Machine-learning estimates, not calculations

We ran ML-estimated HSE06 on In on Ga's site next to interstitial Cu in wurtzite GaN (remark: shallow levels aren't counted) and found that its transition level above valence band (+2/+1) is 0.59 eV.

When a lithium atom at an interstitial site beside a germanium vacancy in zinc-blende SiGe (space group F-43m) (an ordered alloy) is calculated with ML-predicted HSE06 (remark: shallow levels aren't counted), the position of the 0/-1 level above the VBM is 0.35 eV.